Estimated by a model fitted to DFT

When a nearest-neighbor pair of a Zr_Hf substitution and manganese substituting for hafnium in polar orthorhombic HfO2 is calculated with surrogate HSE06, the energy released by the reaction Mn_Hf(0) + Zr_Hf(0) → Mn_Hf–Zr_Hf(0) is -0.01 eV.
We ran estimated HSE06 on a Si atom occupying an Al site paired with a Be atom at an interstitial site in wurtzite AlN (P63mc) and found that its binding energy (Fermi level at mid-gap) is -1.16 eV.
When a Sb atom occupying a Si site paired with Zn at a Si site in silicon is calculated with surrogate HSE06, the binding energy (positive if they attract) (Sb_Si(+1) + Zn_Si(-1) → Sb_Si–Zn_Si(0)) is 0.87 eV.
When substitutional chlorine on the oxygen sublattice paired with sodium on the zirconium site in monoclinic ZrO2 is calculated with surrogate HSE06, the binding energy in the neutral charge state is 6.13 eV.
We ran estimated HSE06 on the first-neighbour pair formed by a single S atom replacing O and Ca at a site normally held by Al in α-Al2O3 (R-3c) and found that its neutral complex dissociation energy is 1.72 eV.
When Pd substituting for C and Ga at a site normally held by Si side by side in 4H-SiC (P63mc) is calculated with ML-estimated HSE06, the binding energy (attraction positive) for Ga_Si(-1) + Pd_C(-1) → Ga_Si–Pd_C(-2) is -0.28 eV.
When a nearest-neighbor pair of a H interstitial and substitutional Na on the Sn sublattice in rutile SnO2 is calculated with ML-predicted HSE06, the complex binding energy with E_F at the conduction band's bottom is 2.01 eV.
When B on Ge's site next to Pd on Ge's site in germanium is calculated with estimated HSE06, the complex binding energy, B_Ge(-1) + Pd_Ge(+1) → B_Ge–Pd_Ge(0) is 0.22 eV.